Rough figures, taken from calculations and perturbed at random

We ran approximate HSE06 on diffusion of interstitial P in wurtzite ZnO in #186 (5+ charge state) (remark: r2SCAN's barrier changed by +0.45 eV from the smaller supercell to the larger, so it may not be converged in the cell's size; In r2SCAN another form that isn't compact lies up to 0.2 eV below the one that the barrier counts from) and found that its E_mig for 3D diffusion is 2.75 eV.

We ran approximate r2SCAN on W migration by the vacancy mechanism in Rh in Fm-3m (fcc, on Rh's site, paired with a vacancy of Rh) and found that its E_mig for 3D diffusion is 2.17 eV.

When diffusion of interstitial Ca in bixbyite Sc2O3 in #206 (2+ charge state) is calculated with approximate HSE06, the E_mig for 3D diffusion is 2.22 eV.

When La migration by the vacancy mechanism in SnO2 in P42/mnm (rutile, on Sn's site, paired with a vacancy of Sn, charge -5) is calculated with approximate r2SCAN (remark: The guest and the vacancy have formal charges of one sign, so they may repel, and be kept together only by the definition), the migration barrier height along [0 0 1] is 3.31 eV.

We ran approximate r2SCAN on diffusion of interstitial W in wurtzite GaN in #186 (3+ charge state, unpaired electrons: 1) and found that its barrier to migration along the (0 0 1) plane is 0.94 eV.

We ran approximate r2SCAN on diffusion of interstitial Sb in zincblende AlAs in #216 (1+ charge state) and found that its E_mig for 3D diffusion is 1.28 eV.

We ran approximate HSE06 on diffusion of interstitial Ni in zircon-type ZrSiO4 in #141 (2+ charge state, unpaired electrons: 2) and found that its migration barrier height along [0 0 1] is 0.57 eV.

We ran approximate r2SCAN on the Ga–vacancy pair moving on the B sublattice in zincblende BN in #216 (3- charge state) and found that its E_mig for 3D diffusion is 3.21 eV.

We ran approximate HSE06 on Zn migration by the vacancy mechanism in Ga2O3 in C2/m (β-phase, on Ga's site, paired with a vacancy of Ga, charge -4) (remark: The guest and the vacancy have formal charges of one sign, so they may repel, and be kept together only by the definition) and found that its migration barrier height along [0 0 1] is 2.68 eV.

When diffusion of interstitial S in diamond-cubic C in #227 (neutral charge state) is calculated with approximate r2SCAN, the E_mig for 3D diffusion is 3.93 eV.

When diffusion of interstitial Ge in bulk 2H-WS2 in #194 (neutral charge state) is calculated with approximate HSE06 (remark: r2SCAN's barrier changed by -0.12 eV from the smaller supercell to the larger, so it may not be converged in the cell's size), the barrier to migration along the (0 0 1) plane is 0.77 eV.

When diffusion of interstitial C in rocksalt TiN in #225 is calculated with approximate r2SCAN, the E_mig for 3D diffusion is 1.45 eV.

We ran approximate HSE06 on diffusion of interstitial Be in ordered crystalline InGaZnO4 in #10 (2+ charge state) and found that its migration barrier height along [0 1 0] is 1.29 eV.

We ran approximate HSE06 on diffusion of interstitial W in bixbyite Y2O3 in #206 (2+ charge state, unpaired electrons: 2) and found that its E_mig for 3D diffusion is 2.32 eV.

We ran approximate r2SCAN on diffusion of interstitial H in anatase TiO2 in #141 (1+ charge state) and found that its barrier to migration along the (0 0 1) plane is 0.97 eV.

When diffusion of interstitial Hf in rhombohedral LiTaO3 in #161 (4+ charge state) is calculated with approximate r2SCAN, the barrier to migration along the (0 0 1) plane is 3.7 eV.

We ran approximate r2SCAN on diffusion of interstitial Ru in corundum Al2O3 in #167 (1+ charge state, unpaired electrons: 1) and found that its barrier to migration along the (0 0 1) plane is 2.95 eV.

We ran approximate r2SCAN on diffusion of interstitial Sb in β-Si3N4 in #176 (1+ charge state) and found that its migration barrier height along [0 0 1] is 0.41 eV.

We ran approximate r2SCAN on P migration by the interstitial mechanism in SiC in P63mc (4H, charge -1) and found that its barrier to migration along the (0 0 1) plane is 1.35 eV.

We ran approximate r2SCAN on C migration by the interstitial mechanism in Au in Fm-3m (fcc) and found that its E_mig for 3D diffusion is 0.18 eV.

We ran approximate r2SCAN on diffusion of interstitial As in bulk 2H-MoS2 in #194 (neutral charge state, unpaired electrons: 1) (remark: r2SCAN's barrier changed by -0.16 eV from the smaller supercell to the larger, so it may not be converged in the cell's size; By r2SCAN's final energies the form with 3 unpaired electrons is 0.04 eV lower, but its own barrier failed a test) and found that its barrier to migration along the (0 0 1) plane is 0.35 eV.

We ran approximate r2SCAN on diffusion of interstitial He in wurtzite BeO in #186 (neutral charge state) and found that its migration barrier height along [0 0 1] is 1.35 eV.

We ran approximate r2SCAN on H migration by the interstitial mechanism in Ti in P63/mmc (hcp) and found that its E_mig for 3D diffusion is 0.87 eV.

When diffusion of interstitial Pd in orthorhombic Si2N2O in #36 (neutral charge state) is calculated with approximate r2SCAN, the migration barrier height along [0 0 1] is 0.21 eV.